# Predictions of a model fitted to DFT for materials that may not exist (not simulated directly)

Calculations on monoclinic WMnO4 in Cm with ML-DFT-r2SCAN yield an estimated band gap of 1.37 eV.